Estimates for ideal, clean interfaces

At the estimated r²SCAN+rVV10 level, face-centered cubic Al(110) on rhombohedral RbHoSe2(10-11) (remark: this method failed a lab check: work of separation) shows a work of separation per unit area of 0.58 J m-2.

At the estimated r²SCAN+rVV10 level, hexagonal LaCu2(0001) on cubic ZnS(111)B (remark: this method failed a lab check: work of separation) shows a work of separation per unit area of 1.84 J m-2.

At the estimated r²SCAN+rVV10 level, I41/amd Sn(100) on I-42d AgInSe2(110) (remark: this method failed a lab check: work of separation) shows a work of separation per unit area of 0.62 J m-2.

At the estimated r²SCAN+rVV10 level, SiC(110) [F-43m] on trigonal MgI2(0001) shows a work of separation per unit area of 0.27 J m-2.

According to estimated r²SCAN+rVV10, tetragonal HfSiS(001) on cubic Sc4C3(100) (remark: this method failed a lab check: work of separation) has a work of separation per unit area of 1.43 J m-2.

According to estimated r²SCAN+rVV10, tetragonal TaAs(103) on orthorhombic Pt3Ge2(100) has a work of separation per unit area of 2.44 J m-2.

According to estimated r²SCAN+rVV10, zircon-type CaCrO4(101) on rhombohedral Ga2O3(10-11) has a work of separation per unit area of 0.84 J m-2.

At the estimated r²SCAN+rVV10 level, Na(110) on YTaO4(−111) (M′-fergusonite structure) (remark: this method failed a lab check: a work of adhesion's change between two substrates) shows an interface separation energy of 0.57 J m-2.